According to ML-r²SCAN and r²SCAN+rVV10, Sr10Pa5Te8S12 (space group Pna21) has a high-frequency relative permittivity of 6.83. According to ML-HSE06, monoclinic Zr(PO$_4$)F (space group C2/m) has a high-frequency relative permittivity of 2.97. According to ML-HSE06, orthorhombic SrCaMgZn$_3$As$_8$ (space group Cmc2$_1$) has a high-frequency relative permittivity of 11.3. According to ML-HSE06, on the structure from r²SCAN+U, FeTiSbO6 (space group P-31c) has a high-frequency relative permittivity of 5.14. According to ML-HSE06, tetragonal francium mercury oxide (Fr$_2$HgO$_2$) (space group I4/mmm) has a high-frequency relative permittivity of 3.19. At the ML-r²SCAN and HSE06 level, triclinic barium ruthenium fluoride (BaRuF$_6$) (space group P-1) shows a high-frequency relative permittivity of 2.60. At the ML-r²SCAN+rVV10 and HSE06 level, C14H8CuF4N4O4 (space group P-1) shows a high-frequency relative permittivity of 2.72. According to ML-r2SCAN, tetragonal Cd$_5$SSe$_4$ (space group I-4m2) has a high-frequency dielectric constant ε$_∞$ (r2SCAN) of 6.33.